Learned estimates of DFT results for possibly hypothetical materials (not calculations)

a-As25Sb14S61 was studied in ML-r2SCAN+rVV10 (remark: a learned potential made the glass), where its mean coordination equals 2.

Within ML-r²SCAN, Co63B28C9 metallic glass (remark: a learned potential made the glass) is found to have a mean coordination of 11.

Within ML-r²SCAN, Co56Ga26Zr18 metallic glass (remark: a learned potential made the glass) is found to have a mean coordination of 12.

Within ML-r2SCAN+rVV10, a-Hf28Te65S7 (remark: a learned potential made the glass) is found to have a mean coordination of 4.

amorphous Si64C36 at 2.516 g/cm³ was studied in ML-r2SCAN+rVV10 (remark: a learned potential made the glass; the potential biases the coordination), where its mean coordination equals 4.

Within ML-r²SCAN, a-Ni50P35B11Co4 (remark: a learned potential made the glass) is found to have a mean coordination of 9.

Within ML-r²SCAN, a-Mo60Te28B12 (remark: a learned potential made the glass) is found to have a mean coordination of 9.

Within ML-r2SCAN+rVV10, amorphous B78N22 at 2.230 g/cm³ (remark: a learned potential made the glass; the potential biases the coordination) is found to have a mean coordination of 4.

Within ML-r2SCAN+rVV10, a-As12In11Se77 (remark: a learned potential made the glass) is found to have a mean coordination of 3.

Within ML-r2SCAN+rVV10, a-C44Mg27Y20N9 (density 2.013 g/cm³) (remark: a learned potential made the glass; the potential biases the coordination) is found to have a mean coordination of 5.

Within ML-r2SCAN+rVV10, a-B77C16H7 (density 1.639 g/cm³) (remark: a learned potential made the glass; the potential biases the coordination) is found to have a mean coordination of 5.

Within ML-r2SCAN+rVV10, amorphous Na36Te64 (remark: a learned potential made the glass) is found to have a mean coordination of 4.

a-B61H33C6 (density 2.500 g/cm³) was studied in ML-r2SCAN+rVV10 (remark: a learned potential made the glass; the potential biases the coordination), where its mean coordination equals 6.

Within ML-r²SCAN, Mo87B10Mg3 metallic glass (remark: a learned potential made the glass) is found to have a mean coordination of 13.

a-Ni87H13 (density 2.102 g/cm³) was studied in ML-r2SCAN+rVV10 (remark: a learned potential made the glass; the potential biases the coordination), where its mean coordination equals 9.

amorphous Ga19Si66S15 was studied in ML-r2SCAN+rVV10 (remark: a learned potential made the glass), where its mean coordination equals 4.

Within ML-r²SCAN, amorphous Cu75Ta22Si3 (remark: a learned potential made the glass) is found to have a mean coordination of 12.

Within ML-r2SCAN+rVV10, amorphous Sb9S85Te6 (remark: a learned potential made the glass) is found to have a mean coordination of 2.

amorphous Ga7Se85Te8 was studied in ML-r2SCAN+rVV10 (remark: a learned potential made the glass), where its mean coordination equals 2.

a-H50Si29N21 (density 1.970 g/cm³) was studied in ML-r2SCAN+rVV10 (remark: a learned potential made the glass; the potential biases the coordination), where its mean coordination equals 4.

a-Al10Ga6Te84 was studied in ML-r2SCAN+rVV10 (remark: a learned potential made the glass), where its mean coordination equals 3.

Within ML-r2SCAN+rVV10, amorphous Sb27Se42Te31 (remark: a learned potential made the glass) is found to have a mean coordination of 2.

Within ML-r²SCAN, Ni77Au23 metallic glass (remark: a learned potential made the glass) is found to have a mean coordination of 12.

a-Sb29Se36Te35 was studied in ML-r2SCAN+rVV10 (remark: a learned potential made the glass), where its mean coordination equals 3.